Estimates, from a fitted model

# ML-estimated band gap [electronvolts]; ML-estimated Debye temperature θ_D [K]
Nb0.9Ta0.1BO4: 4.26, 770
Br6Cs2I8In3Na3: 2.80, 110
W0.98Ge0.02S2: 2.06, 250
Cl12PdTa2: 2.15, 150
Ba2CrI3S2: 1.62, 160
Ir0.5Co0.5O2: 0.68, 440
ZrN1.2901C0.0399: 1.72, 590
Al4GeC4: 2.25, 720
Li2.5Na0.5LaAs2: 0.99, 350
CaO3Tl4: 1.79, 140
Er4O4Se3: 1.82, 270
Hg3La2O2Cl7.6Br0.4: 3.84, 170
Ca2MgMoO6: 2.75, 570
TiTe0.5S1.5: 0.25, 270
Ag2CdS4Sn: 1.82, 200
ErP2S7Tl: 2.57, 210